Estimated by a model fitted to DFT

At the estimated HSE06 level, a nearest-neighbor pair of substitutional Re on the Ga sublattice and Hf at a Ga site in wurtzite GaN shows a binding energy for Hf_Ga(+1) + Re_Ga(+3) → Hf_Ga–Re_Ga(+4) of -1.37 eV.

At the ML-predicted HSE06 level, the La_Hf-F_i pair in polar orthorhombic HfO2 shows a pair binding energy for a Fermi level at mid-gap of 0.47 eV.

At the ML-estimated HSE06 level, P on C's site next to Sb on Si's site in 4H-SiC [P63mc] shows a binding energy, neutral complex from neutral partners of 0.18 eV.

At the estimated HSE06 level, a nearest-neighbor pair of Zn substituting for Zr and substitutional Sc on the Hf sublattice in HfZrO4 [Pc] (an ordered alloy) shows a complex binding energy for total charge +1 of 0.8 eV.

At the surrogate HSE06 level, the nearest-neighbour configuration of the Fe_Al substitutional defect and Ti at a site normally held by Al in α-Al2O3 shows a binding energy (attraction positive) for Fe_Al(0) + Ti_Al(+1) → Fe_Al–Ti_Al(+1) of 0.1 eV.